Estimates for ideal, clean interfaces

Crystal; Functional; Remark; Work of separation [J/m²]
Pm-3m LaZn(110) on Fm-3m Th(100); ML-predicted r²SCAN+rVV10; -; 1.8
CaAg (010)/RbYS₂ (101̄4) interface; ML-predicted r²SCAN+rVV10; this method failed a lab check: work of separation; 0.9